Rough figures, taken from calculations and perturbed at random

When a complex of C substituting for O and La substituting for Hf in monoclinic hafnium oxide (P2_1/c, No. 14) is calculated with approximate HSE (remark: the host may rearrange around C_O–La_Hf(+5); C_O–La_Hf(+5) may not be converged), the (5+/3+) transition level above the valence band is 2.52 eV.
When a complex of Ge substituting for Si and Na in an interstitial position in low quartz (silica) is calculated with approximate HSE (remark: the host may rearrange around Ge_Si–Na_i(-1)), the (+/-) transition level above the valence band is 5.12 eV.